Surrogate-model predictions for possibly hypothetical materials (not calculations).

Compound & Functional & Remark & Work of separation [J/m²] \\
\hline
RuAl(110) on a SrF$_2$(111) substrate & ML-r2SCAN+rVV10 & this method failed a lab check & 0.5 \\
Cu(001) on a LaOCl(001) substrate & ML-r2SCAN+rVV10 & this method failed a lab check & 0.5 \\
Cu3Au(111) on Ta2C(01−12) (anti-CdI2 structure) & ML-r2SCAN+rVV10 & this method failed a lab check & 3.4 \\
Cd(0001) on BaO-ended BaZrO3(001) (cubic perovskite structure) & ML-r2SCAN+rVV10 & this method failed a lab check & 0.6 \\